Estimates for ideal, clean interfaces

When an Ag (001)/rhombohedral perovskite-type LaAlO<sub>3</sub> (10−10) stack is calculated with ML-estimated r2SCAN+rVV10 (remark: this method failed a lab check: a work of adhesion's change between two substrates), the work of separation W<sub>sep</sub> is 0.75 J/m^2.

When Ga<sub>2</sub>AsP (100) [zincblende (110)] deposited on CaMg<sub>2</sub>Sb<sub>2</sub> (0001) is calculated with ML-estimated r2SCAN+rVV10, the work of separation W<sub>sep</sub> is 0.88 J/m^2.